Surrogate-model predictions

Compound  Method  Remark  Ideal work of separation [J/m²]
trigonal Er2O2Se(01-11)/rhombohedral InF3(01-12) interface  estimated r2SCAN+rVV10  -  1.2
hexagonal LaCu2(0001)/hexagonal ScB2(0001) interface  estimated r2SCAN+rVV10  -  4.11
orthorhombic ZrGe2(010)/tetragonal MnIr(101) interface  estimated r2SCAN+rVV10  -  3.53
B2 TiTc(110)/orthorhombic NiGe(011) interface  estimated r2SCAN+rVV10  -  3.33
cubic TmMg(110)/tetragonal Hf2Ge(101) interface  estimated r2SCAN+rVV10  -  2.57
cubic LaMg(110)/tetragonal PrOI(001) interface  estimated r2SCAN+rVV10  this method failed a lab check: work of separation  0.38
pyrite-type PdAs2(110)/cubic VH2(110) interface  estimated r2SCAN+rVV10  -  2.05
orthorhombic PtGe2(101)/monoclinic Co2Al9(001) interface  estimated r2SCAN+rVV10  -  2.93
bcc Cs(100)/zircon-type HfSiO4(110) interface  estimated r2SCAN+rVV10  this method failed a lab check: work of separation  0.61
P42/mnm MnO2(100) on Fd-3m Ge(100)  estimated r2SCAN+rVV10  -  1.76
Pc Ag2ZnSiS4(010) on P-3m1 Nd2O3(0001)  estimated r2SCAN+rVV10  -  0.91
trigonal SrMg2N2(0001)/tetragonal MgF2(110) interface  estimated r2SCAN+rVV10  -  0.69
P-31m Ta2N(0001) on R-3c Al2O3(01-12)  estimated r2SCAN+rVV10  this method failed a lab check: work of separation  2.52
Ir(111) on YB6(111) (calcium hexaboride structure)  estimated r2SCAN+rVV10  this method has passed no lab check, and failed one on pairs that react  3.53
CuPd(110) on MgTiO3(10−14) (ilmenite structure)  estimated r2SCAN+rVV10  this method failed a lab check: a work of adhesion's change between two substrates  1.1
Pnma GdAlO3(001) on I4/mcm Ba3SiO5(112)  estimated r2SCAN+rVV10  -  0.89